Surrogate-model predictions

When zinc(0001) bonded to YLF(112) is calculated with ML-predicted r2SCAN+rVV10 (remark: this method failed a lab check: a work of adhesion's change between two substrates), the interfacial work of separation is 0.3 J/m2.
We ran ML-predicted r2SCAN+rVV10 on orthorhombic ruthenium diboride (110) on top of hexagonal beryllium(10-10) and found that its interfacial work of separation is 3.7 J/m2.
We ran ML-predicted r2SCAN+rVV10 on hafnium(0001) bonded to thorium dioxide (111) (remark: this method failed a lab check: a work of adhesion's change between two substrates) and found that its interfacial work of separation is 1.6 J/m2.
When P63/mmc CrSb(0001) on Pnma MoGe2(001) is calculated with ML-predicted r2SCAN+rVV10, the interfacial work of separation is 2.5 J/m2.
We ran ML-predicted r2SCAN+rVV10 on Pmmn RuB2(100) on Pm-3m LaZn(111) and found that its interfacial work of separation is 3.1 J/m2.
We ran ML-predicted r2SCAN+rVV10 on hexagonal tungsten mononitride (10-10) on top of tetragonal tin dioxide (100) (remark: this method failed a lab check: work of separation) and found that its interfacial work of separation is 0.6 J/m2.
We ran ML-predicted r2SCAN+rVV10 on cubic SrPd2(111) on top of rhombohedral calcium carbonate (10-14) (remark: this method failed a lab check: work of separation) and found that its interfacial work of separation is 0.8 J/m2.
When cubic erbium arsenide (100) on top of cubic niobium iron antimonide (110) is calculated with ML-predicted r2SCAN+rVV10 (remark: this method failed a lab check: work of separation), the interfacial work of separation is 1.8 J/m2.
We ran ML-predicted r2SCAN+rVV10 on cubic rubidium hexachloroplatinate (100) on top of cubic lithium zinc nitride (100) and found that its interfacial work of separation is 0.8 J/m2.
We ran ML-predicted r2SCAN+rVV10 on AgMg(110) on TiC(110) (rock salt structure) (remark: this method has passed no lab check, and failed one on pairs that react) and found that its interfacial work of separation is 2.7 J/m2.
We ran ML-predicted r2SCAN+rVV10 on cubic cadmium sulfide (110) on top of tetragonal magnesium germanium arsenide (001) and found that its interfacial work of separation is 1 J/m2.
When tetragonal molybdenum disilicide (001) on top of tetragonal CuMnAs(001) is calculated with ML-predicted r2SCAN+rVV10, the interfacial work of separation is 3.2 J/m2.